Estimated by a model fitted to DFT

{"formula": "P6₃/mmc holmium(0001)/P6/mmm YCu₅(101̄0) junction", "xc": "ML-r²SCAN+rVV10", "work of separation W_sep [J m⁻²]": 3.2}
{"formula": "Pm-3m YPd3(111) on P63/mmc Ru(0001)", "xc": "ML-r²SCAN+rVV10", "work of separation W_sep [J m⁻²]": 3.7}